Estimates, from a fitted model

Each compound, then its ML-estimated Young modulus [GPa]
TaC0.9408Sn0.0192 480
Na1 S3 Ta1 51
Nb2SiO 270
N3 P3 Rh1 Sr3 100
Zr2SnSi 170
Zr0.29Co2.71 200
Si2AlIn0.65N0.35 110
Fe1.99Ge2.01N0.86 190
NTa0.83V0.17 502
H4 O12 Pb1 S2 Sr2 56
Hf0.66Ta0.34C0.94 500
Bi2 In2 O21 Si6 Sr2 (C2/m) 130
H9WN3O4 (Pnma) 25
Ca1 In3 52
Ti0.39Mo0.58V0.03Ga0.94B0.06 (Fm-3m) 230
Lu3ScP6O21 120
Ti2AlS 180
C7 Nb3 O3 Zr7 350
Ta0.74Fe0.26 260
Li0.58InAg0.42Se2 39
C1 O1 Zr2 300
Ti0.954Co0.0135V0.1215Cr1.911 190
Y0.4Tb0.6Ni3Fe9 160
Co0.3Ni1.7 230
O1 W4 Y1 260
Fe3.68Ge0.32N0.86 170
V0.5Cr0.5 (Im-3m) 170
Sc17Ni4 66
La5 Nd11 O24 (C2) 130
Cu3 Pd1 Sb1 Y1 110
CdBi0.06Ga0.94 50
Al1 Ir2 Ni1 Pt2 V18 260